ML estimates for materials that may not exist:

ML-r2SCAN with HSE06 band edges run on Sc3RuC4 contact to Si(110), with Zn segregated at the interface (remark: this method failed a lab check) finished: ΦBn = 0.42 eV
ML-r2SCAN+rVV10 run on (011) CdSnGeAsP surface (P1) finished: vacuum work function = 4.49 eV
ML-r²SCAN run on ZrAuHf (R32) finished: enthalpy of formation = -0.46 eV per atom
ML-r2SCAN+rVV10 run on BaSr2In2As4 (C2/m) finished: average electron effective mass = 0.265 mₑ
an ML model of a dielectric-dependent hybrid + spin-orbit coupling run on YAl0.5Sc0.5O3–NaSbO3 heterointerface, strained to KTaO3 (001) (remark: this method failed a lab check) finished: VBO (YAl0.5Sc0.5O3 relative to NaSbO3) = 0.48 eV
ML-r2SCAN+rVV10 run on C8H9PO (P-1) finished: average electron effective mass = 4.5 mₑ
ML-HSE06 + spin-orbit coupling run on Al0.0625Ga0.9375As0.8125Sb0.1875–Al0.75Ga0.25As heterointerface, strained to In0.8125Ga0.1875P (001) (remark: this method failed a lab check) finished: CBO (Al0.75Ga0.25As relative to Al0.0625Ga0.9375As0.8125Sb0.1875) = 0.32 eV
ML-HSE06 run on (001) In2SnO5 surface (C2/c), from the bulk band edges finished: ionization potential (IP) = 7.85 eV